{"formula": "MoNbO5", "sg": "No. 8", "xc": "ML-HSE", "electronic dielectric constant": 5.40}
{"formula": "Hg3S2F2", "sg": "I213", "xc": "ML-r²SCAN and r²SCAN+rVV10", "electronic dielectric constant": 5.15}
{"formula": "RbNa2(OH)3", "sg": "P21/m", "xc": "ML-HSE", "electronic dielectric constant": 2.32}
{"formula": "Mg5BaSb4", "sg": "No. 164", "xc": "ML-r²SCAN and r²SCAN+rVV10", "electronic dielectric constant": 10.2}
{"formula": "Ta4Ti5Zr2O21", "sg": "No. 5", "xc": "ML-HSE", "electronic dielectric constant": 5.35}
{"formula": "RbTmSe2", "sg": "R-3m", "xc": "ML-r²SCAN and r²SCAN+rVV10", "electronic dielectric constant": 4.97}
{"formula": "calcium nitride", "sg": "No. 167", "xc": "ML-r²SCAN", "electronic dielectric constant": 6.03}
{"formula": "sodium selenite", "sg": "No. 14", "xc": "ML-r²SCAN", "r2SCAN-calculated ε_inf": 2.74}
{"formula": "CdSr2AsP", "sg": "No. 36", "xc": "ML-r²SCAN", "electronic dielectric constant": 8.5}
{"formula": "Ti4Fe3SrO12", "sg": "No. 204", "xc": "ML-HSE", "electronic dielectric constant": 5.87}
{"formula": "Cu7PbCa8F32", "sg": "No. 3", "xc": "ML-HSE", "electronic dielectric constant": 2.35}
{"formula": "ZnAcIO6", "sg": "No. 149", "xc": "ML-r²SCAN", "r2SCAN-calculated ε_inf": 3.58}